Estimated by a model fitted to DFT

{"formula": "tetragonal SrTiO3", "sg": "I4/mcm", "case": "extra Li atom between lattice sites next to the Te_O substitutional defect", "xc": "ML-estimated HSE06", "binding energy associated with Te_O(+4) + Li_i(+1) → Te_O–Li_i(+5) [eV]": 0.07}
{"formula": "CaF2", "sg": "Fm-3m", "case": "nearest-neighbor pair of sodium on the calcium site and substitutional gallium on the calcium sublattice", "xc": "ML-predicted HSE06", "equilibrium binding energy at the conduction band's bottom [eV]": -0.47}
{"formula": "hexagonal GaN", "case": "Al_Ga-Co_i complex", "xc": "surrogate HSE06", "binding energy, neutral complex from neutral partners [eV]": 0}
{"formula": "β-Si3N4", "case": "In_Si-Na_i pair", "xc": "ML-predicted HSE06", "binding energy (positive if they attract) (In_Si(-1) + Na_i(+1) → In_Si–Na_i(0)) [eV]": 0.78}
{"formula": "β-Ga2O3", "case": "Ca on Ga's site next to interstitial Na", "xc": "estimated HSE06", "pair binding energy for a Fermi level at mid-gap [eV]": 0.58}
{"formula": "SiGe, ordered as zinc blende (the real alloy is random)", "case": "nearest-neighbour configuration of an extra Mn atom between lattice sites and interstitial Li", "xc": "ML-estimated HSE06", "charge-conserving binding energy for Li_i(+1) + Mn_i(0) + e⁻ → Li_i–Mn_i(0) [eV]": 0.4}
{"formula": "2H-WSe2", "case": "complex of In at a site normally held by W and the Hf_W substitutional defect at nearest-neighbour separation", "xc": "ML-HSE06", "complex binding energy with E_F at the conduction band's bottom [eV]": -1.57}
{"formula": "sphalerite-type CdTe", "case": "Ag on Cd's site next to Fe on Cd's site", "xc": "ML-predicted HSE06", "association energy for Ag_Cd(-1) + Fe_Cd(0) → Ag_Cd–Fe_Cd(-1) [eV]": 0.02}
{"formula": "periclase (MgO)", "case": "K_i interstitial beside the O vacancy", "xc": "ML-predicted HSE06", "complex binding energy, v_O(0) + K_i(+1) + e⁻ → v_O–K_i(0) [eV]": 0.77}
{"formula": "germanium", "case": "nearest-neighbour configuration of an interstitial O atom and a single Be atom replacing Ge", "xc": "ML-estimated HSE06", "binding energy (positive if they attract) (Fermi level at mid-gap) [eV]": 0.45}
{"formula": "α-quartz SiO2", "case": "nearest-neighbor pair of an extra, interstitial iron atom and carbon at an oxygen site", "xc": "ML-HSE06", "Fermi-level-dependent binding energy at mid-gap [eV]": 2.25}
{"formula": "cuprite Cu2O", "case": "In replacing a Cu atom paired with a Sn atom occupying a Cu site", "xc": "surrogate HSE06", "binding energy of the +2 complex [eV]": -0.42}
{"formula": "α-Al2O3", "case": "interstitial C next to interstitial Cu", "xc": "ML-HSE06", "binding energy evaluated at mid-gap [eV]": 1.05}
{"formula": "CuAu-I ordered InGaAs2", "sg": "P-4m2", "case": "1NN complex of interstitial N with a single B atom replacing Ga, an ordered alloy", "xc": "ML-estimated HSE06", "reaction energy gain for B_Ga(0) + N_i(0) → B_Ga–N_i(0) [eV]": 0.66}
{"formula": "Hf0.5Zr0.5O2 in hafnia's polar orthorhombic form, with Hf and Zr in alternate (001) planes", "case": "B atom occupying a Zr site paired with interstitial K", "xc": "ML-predicted HSE06", "energy lowering upon pairing, B_Zr(-3) + K_i(+1) → B_Zr–K_i(-2) [eV]": 1.68}
{"formula": "zinc-blende GaSb", "case": "nearest-neighbour configuration of Sn at a site normally held by Ga and Be at an interstitial site", "xc": "ML-predicted HSE06", "binding energy (Fermi level at the valence band's top) [eV]": -0.55}
{"formula": "ZrSiO4", "sg": "I41/amd", "case": "Fe substituting for Zr directly beside a single Zr vacancy", "xc": "ML-estimated HSE06", "binding energy for Fe_Zr(-1) + v_Zr(-2) → Fe_Zr–v_Zr(-3) [eV]": -0.07}
{"formula": "2H-WS2", "case": "F in place of one S atom paired with a Re atom occupying a W site", "xc": "surrogate HSE06", "charge-neutral pair binding energy [eV]": 0.57}
{"formula": "monoclinic HfO2", "case": "Fe at a site normally held by Hf as a nearest neighbour of one F atom in an interstitial position", "xc": "ML-HSE06", "reaction energy gain for Fe_Hf(-1) + F_i(0) → Fe_Hf–F_i(-1) [eV]": 0.6}
{"formula": "hafnon, HfSiO4", "case": "B on Hf's site next to Zn on Hf's site", "xc": "surrogate HSE06", "complex binding energy, B_Hf(+1) + Zn_Hf(0) → B_Hf–Zn_Hf(+1) [eV]": 1.17}
{"formula": "zinc-blende ZnSe", "case": "As atom occupying a Se site next to a Mo atom occupying a Zn site", "xc": "estimated HSE06", "binding energy with pair and constituents neutral [eV]": 1.69}
{"formula": "cubic Y2O3", "sg": "Ia-3", "case": "first-neighbour pair formed by Co at an interstitial site and the Co_i defect", "xc": "ML-HSE06", "energy released by the reaction Co_i(-1) + Co_i(0) → Co_i–Co_i(-1) [eV]": 0.43}
{"formula": "monoclinic ZrO2", "sg": "P21/c", "case": "1NN complex of the In_Zr substitutional defect with a single Cl atom replacing O", "xc": "ML-HSE06", "neutral binding energy [eV]": 5.14}
{"formula": "h-BN", "case": "F on the N sublattice adjacent to the B vacancy", "xc": "ML-estimated HSE06", "binding energy, neutral complex from neutral partners [eV]": 6.59}